# Learned estimates of DFT results for materials that may not exist (not calculations)

With ML-r2SCAN+rVV10 with HSE06 band edges, we obtain for Va_Cd in MnCd2ZnSe4 in I213 (growth conditions most conducive to defect formation) (remark: further charges may be stable) a formation energy with Fermi level at valence band top (charge +2) of 1.4 eV. Calculations on Ir on Zn's site in ZnV2O6 in C2/m (in the growth that favours it most) with ML-r2SCAN with HSE06 band edges (remark: further charges may be stable) yield a formation energy with Fermi level at valence band top (charge +2) of -3.1 eV. Calculations on vanadium substituting for copper in Cu2AlBS4 in I-4 (growth conditions most conducive to defect formation) with ML-r2SCAN with HSE06 band edges (remark: further charges may be stable) yield a formation energy with Fermi level at valence band top (charge +2) of 1.3 eV. Calculations on Se_i in CuGaSe2 in I-42d (growth conditions most conducive to defect formation) with ML-r2SCAN with HSE06 band edges (remark: further charges may be stable) yield a formation energy with Fermi level at valence band top (charge +2) of 2.6 eV. With ML-r2SCAN with HSE06 band edges, we obtain for Va_Zr in Bi4Zr3O12 in Pc (growth conditions most conducive to defect formation) (remark: further charges may be stable) a formation energy with Fermi level at valence band top (charge +2) of 3.3 eV. With ML-r2SCAN with HSE06 band edges, we obtain for Va_Sc in Sc6WO12 in R-3 (growth conditions most conducive to defect formation) (remark: further charges may be stable) a formation energy with Fermi level at valence band top (charge +2) of 2.3 eV. With ML-r2SCAN+rVV10 with HSE06 band edges, we obtain for Va_Zn in AgZn2InTe4 in I-42m (growth conditions most conducive to defect formation) (remark: further charges may be stable) a formation energy with Fermi level at valence band top (charge +2) of 2.1 eV. With ML-r2SCAN with HSE06 band edges, we obtain for N on P's site in Sr3Al2P4 in C2/c (in the growth that favours it most) (remark: further charges may be stable) a formation energy with Fermi level at valence band top (charge +2) of 1.8 eV. Calculations on N_O in Y2O3 in Ia-3 (growth conditions most conducive to defect formation) with ML-r2SCAN with HSE06 band edges (remark: further charges may be stable) yield a formation energy with Fermi level at valence band top (charge +2) of -1.2 eV. With ML-r2SCAN with HSE06 band edges, we obtain for O_F in cubic KY3F10 (growth conditions most conducive to defect formation) (remark: further charges may be stable) a formation energy with Fermi level at valence band top (charge +2) of -1.1 eV. Calculations on Fe_Mg in MgTeO4 in C2/m (growth conditions most conducive to defect formation) with ML-r2SCAN with HSE06 band edges (remark: further charges may be stable) yield a formation energy with Fermi level at valence band top (charge +2) of -2.4 eV. Calculations on Sc_i in ScF3 in P63/m (growth conditions most conducive to defect formation) with ML-r2SCAN with HSE06 band edges (remark: further charges may be stable) yield a formation energy with Fermi level at valence band top (charge +2) of -8.2 eV. With ML-r2SCAN with HSE06 band edges, we obtain for N on O's site in Sc2WO6 in P212121 (in the growth that favours it most) (remark: further charges may be stable) a formation energy with Fermi level at valence band top (charge +2) of -1.0 eV. With ML-r2SCAN with HSE06 band edges, we obtain for Va_Se in LiMg2AlSe4 in I-42m (growth conditions most conducive to defect formation) (remark: further charges may be stable) a formation energy with Fermi level at valence band top (charge +2) of -1.4 eV. With ML-r2SCAN+rVV10 with HSE06 band edges, we obtain for Tm_Cs in CsTmSiS4 in P212121 (growth conditions most conducive to defect formation) (remark: further charges may be stable) a formation energy with Fermi level at valence band top (charge +2) of -1.5 eV. With ML-r2SCAN with HSE06 band edges, we obtain for Sb vacancy in ScNiSb in F-43m (in the growth that favours it most) (remark: further charges may be stable) a formation energy with Fermi level at valence band top (charge +2) of 3.7 eV.